Task: estimate the ML-r²SCAN result for Mn2Pt3Ga3 [Immm].
Answer: universal anisotropy index 2.18

Q: What does ML-r²SCAN give for CuRuWO<sub>6</sub> [C2/c, #15] (for T = 300 K)?
A: The median lifetime (heat carriers) is 8.1 ps.